Output of a DFT surrogate for real and hypothetical materials (not simulated directly)

compound, space group, system, method, remark, defect formation energy of the +2 charge state for EF at the valence band edge [eV]
antimony(III) sulfide, P21/c, "native S interstitial, in the growth limit that most favours this defect", ML-r2SCAN+rVV10 with HSE06 band edges, further charges may be stable, -0.1
Tb2S3, Pnma, "Cr on Tb's site, in the growth that favours it most", ML-r2SCAN with HSE06 band edges, further charges may be stable, 0.9
Ge(SeO3)2, P21/c, "C atom occupying an O lattice site, in the growth limit that most favours this defect", ML-r2SCAN with HSE06 band edges, further charges may be stable, 1.1
FeCaS2, P4/nmm, "Fe vacancy, in the growth limit that most favours this defect", ML-r2SCAN+rVV10 with HSE06 band edges, further charges may be stable, 0.6
Cd2MgTe3, Cc, "antisite Te on the Mg sublattice, in the growth limit that most favours this defect", ML-r2SCAN+rVV10 with HSE06 band edges, further charges may be stable, 0.7
AgCdAlSe3, Cm, "Se vacancy, in the growth limit that most favours this defect", ML-r2SCAN+rVV10 with HSE06 band edges, further charges may be stable, 1.5
NaYZn2S4, P1, "antisite Na on the S sublattice, in the growth limit that most favours this defect", ML-r2SCAN+rVV10 with HSE06 band edges, further charges may be stable, -0.7
terbium tantalate, C2/c, "Tb vacancy, in the growth limit that most favours this defect", ML-r2SCAN with HSE06 band edges, further charges may be stable, 3.9
In6TeO12, R-3, "Gd on In's site, in the growth that favours it most", ML-r2SCAN with HSE06 band edges, further charges may be stable, -0.4
CaZn2(AsO4)2, P21/c, "As vacancy, in the growth limit that most favours this defect", ML-r2SCAN with HSE06 band edges, further charges may be stable, 2.5
Ca5Sn6O14, Cmc21, "native O interstitial, in the growth limit that most favours this defect", ML-r2SCAN with HSE06 band edges, further charges may be stable, 1.2
Na2AuSb, Cmcm, "N atom occupying a Sb lattice site, in the growth limit that most favours this defect", ML-r2SCAN+rVV10 with HSE06 band edges, further charges may be stable, 3.0
SrGaAlS4, P4/nbm, "Ni atom occupying a Ga lattice site, in the growth limit that most favours this defect", ML-r2SCAN with HSE06 band edges, further charges may be stable, 0.8
beryllium selenide, R3m, "Se vacancy, in the growth limit that most favours this defect", ML-r2SCAN with HSE06 band edges, further charges may be stable, -0.2
Mg2ZrO4, C2/m, "native O interstitial, in the growth limit that most favours this defect", ML-r2SCAN with HSE06 band edges, further charges may be stable, 1.2
barium zinc niobate, P-3m1, "Ti atom occupying a Nb lattice site, in the growth limit that most favours this defect", ML-r2SCAN with HSE06 band edges, further charges may be stable, -0.9
BiTa7O19, P-6c2, "N atom occupying an O lattice site, in the growth limit that most favours this defect", ML-r2SCAN with HSE06 band edges, further charges may be stable, 0.0
Ga2TiO5, Cmcm, "Pt on O's site, in the growth that favours it most", ML-r2SCAN with HSE06 band edges, further charges may be stable, -2.2
melilite-type Ba2MgGe2O7, -, "Cr atom occupying a Mg lattice site, in the growth limit that most favours this defect", ML-r2SCAN with HSE06 band edges, further charges may be stable, -4.5
ZnGa2TiO6, I212121, "Zn vacancy, in the growth that favours it most", ML-r2SCAN with HSE06 band edges, further charges may be stable, 1.9
SrZn2(AsSe4)2, P21/c, "antisite Zn on the Sr sublattice, in the growth limit that most favours this defect", ML-r2SCAN with HSE06 band edges, further charges may be stable, 1.2
Ag2CdGeTe2Se2, Cm, "Ge vacancy, in the growth that favours it most", ML-r2SCAN+rVV10 with HSE06 band edges, further charges may be stable, 1.7
ordered Mg0.5Hg0.5S, P-4m2, "antisite Mg on the Hg sublattice, in the growth limit that most favours this defect", ML-r2SCAN+rVV10 with HSE06 band edges, further charges may be stable, 0.5
platinum diselenide, P21, "Pt vacancy, in the growth limit that most favours this defect", ML-r2SCAN+rVV10 with HSE06 band edges, further charges may be stable, 2.0
YBi3Te6, R-3m, "Y vacancy, in the growth limit that most favours this defect", ML-r2SCAN+rVV10 with HSE06 band edges, further charges may be stable, 1.4
Sr2La14Te11As7N, C2/c, "native Te interstitial, in the growth limit that most favours this defect", ML-r2SCAN+rVV10 with HSE06 band edges, further charges may be stable, 1.6
GaAl7N8, Cm, "C on N's site, in the growth that favours it most", ML-r2SCAN with HSE06 band edges, further charges may be stable, 2.6
ordered Cd0.2Zn0.8Se, I-4m2, "Cd vacancy, in the growth limit that most favours this defect", ML-r2SCAN with HSE06 band edges, further charges may be stable, 1.6
Rb2As3, Fmmm, "As vacancy, in the growth limit that most favours this defect", ML-r2SCAN with HSE06 band edges, further charges may be stable, 1.1
In3Ga2P5, P63, "P on Ga's site, in the growth that favours it most", ML-r2SCAN with HSE06 band edges, further charges may be stable, 0.0
C12H8CuN2O4, Cc, "B atom occupying a C lattice site, in the growth limit that most favours this defect", ML-r2SCAN+rVV10 with HSE06 band edges, further charges may be stable, 1.8
HgZnSe2, Pmn21, "Hg vacancy, in the growth that favours it most", ML-r2SCAN+rVV10 with HSE06 band edges, further charges may be stable, 1.6